Approximate values: calculated results with some random noise added.

Checked the approximate HSE ΔEm for migration in the (0 0 1) plane for Fe_i migration in molybdenum sulfide (MoS2) (P6_3/mmc, hexagonal, bulk 2H, charge state 0, unpaired electrons: 2) (remark: By the program's test, r2SCAN's top is a crossing of two electronic states, and not a smooth saddle; In r2SCAN, at the highest saddle, 1.0 electrons are in levels that lie above the host's conduction edge or under 0.15 eV below it, so they may be the host's, and the defect may not hold this charge there) and got about 0.24 eV.
Modelling Sn_i migration in ordered Si0.5Ge0.5 (F-43m, cubic, ordered zinc-blende, charge state +2) (remark: In r2SCAN, at the highest saddle, a mostly empty level lies below the host's valence edge, so the defect may not quite hold this charge there; At the highest saddle the closed shell isn't the lowest electronic state) with approximate HSE, one finds that the 3D migration energy barrier Em is 2.14 eV.
Applied to W_i migration in lanthanum aluminum oxide (LaAlO3) (R-3c, rhombohedral, rhombohedral, charge state +2, unpaired electrons: 2) (remark: If the spin changes on the way, to 0 unpaired electrons, the barrier in r2SCAN could be as low as 1.05 eV, or lower if opposite spins part; If the spin changes on the way, to 0 unpaired electrons, the barrier in HSE06 could be as low as 1.02 eV, or lower if opposite spins part), approximate r²SCAN gives the migration barrier Em in the [1 2 -1] direction as 1.35 eV.
Note on B_i migration in lithium tantalum oxide (LiTaO3) (R3c, rhombohedral, rhombohedral, charge state +3): migration barrier Em in the [1 2 -1] direction with approximate HSE is 1.13 eV.
For the yttrium–vacancy pair moving on the zirconium sublattice in zirconium oxide (ZrO2) (P2_1/c, monoclinic, monoclinic, charge state -5) (remark: The guest and the vacancy have formal charges of one sign, so they may repel, and be kept together only by the definition), the migration barrier Em in the [0 0 1] direction expected from approximate r²SCAN is about 2.5 eV.
Applied to Mo_i migration in lithium tantalum oxide (LiTaO3) (R3c, rhombohedral, rhombohedral, charge state +6) (remark: In r2SCAN the search met a form with two or more host atoms on other elements' sites, 2.7 eV under the path's top; The lowest form's or the saddle's largest moves, in the smaller cell and then in HSE06, add up to over 0.8 Å, so HSE06's value is less sure), approximate r²SCAN gives the ΔEm for migration in the (0 0 1) plane as about 4.1 eV.
The approximate HSE value of the 3D migration energy barrier Em for Ru_i migration in titanium oxide (TiO2) (I4_1/amd, tetragonal, anatase, charge state +2) is 1.38 eV.
For Pd_i migration in SiO2 (P3_221, trigonal, α-quartz, charge state 0), approximate r²SCAN gives the migration barrier Em in the [0 0 1] direction as about 0.1 eV.
For Zr_i migration in lanthanum oxide (La2O3) (P-3m1, trigonal, hexagonal, charge state +2, unpaired electrons: 2), approximate HSE gives the ΔEm for migration in the (0 0 1) plane as 2.0 eV.
The 3D migration energy barrier Em that approximate HSE assigns to Pd_i migration in zinc telluride (ZnTe) (F-43m, cubic, zinc-blende, charge state 0) is about 0.2 eV.
With approximate r²SCAN, the ΔEm for migration in the (0 0 1) plane for C_i migration in YOF (R-3m, rhombohedral, rhombohedral, charge state +4) (remark: In r2SCAN a form with the displaced host atom further from the guest, or the host further rearranged, lies up to 0.2 eV below the lowest compact form; In r2SCAN the search met a form with two or more host atoms on other elements' sites, 1.8 eV under the path's top) is about 0.87 eV.
The approximate HSE migration barrier Em in the [1 0 0] direction for W_i migration in hafnium oxide (HfO2) (Pca2_1, orthorhombic, polar orthorhombic, charge state +2) is about 2.9 eV.
The approximate HSE number for the migration barrier Em in the [0 0 1] direction of Ca_i migration in Si3N4 (P6_3/m, hexagonal, β-phase, charge state +2) is 0.2 eV.
Using approximate HSE, we find that the ΔEm for migration in the (1 0 -1) plane for Ge migration by the vacancy mechanism in TiO2 (I41/amd, anatase, on Ti's site, paired with a vacancy of Ti, charge -4) (remark: The r2SCAN search in 96 sites also met a path whose top is at only about 2.0 eV) is about 2.4 eV.
Here the 3D migration energy barrier Em for Cl migration by the vacancy mechanism in ZnSe (F-43m, zinc-blende, on Se's site, paired with a vacancy of Se, charge +3) (remark: The guest and the vacancy have formal charges of one sign, so they may repel, and be kept together only by the definition) is given by approximate r²SCAN as 1.35 eV.
For F_i migration in ordered Si0.5Ge0.5 (F-43m, cubic, ordered zinc-blende, charge state +1) (remark: At the lowest form or the saddle a carrier is only weakly bound, and spreads over much of the supercell), the approximate HSE 3D migration energy barrier Em is about 1.44 eV.
The approximate r²SCAN prediction for the migration barrier Em in the [0 0 1] direction of Ag migration by the interstitial mechanism in SnO2 (P42/mnm, rutile, charge +1) is 0.44 eV.
[approximate HSE] The 3D migration energy barrier Em for Ga migration by the interstitial mechanism in MgO (Fm-3m, rock-salt, charge +1) is about 1.16 eV.
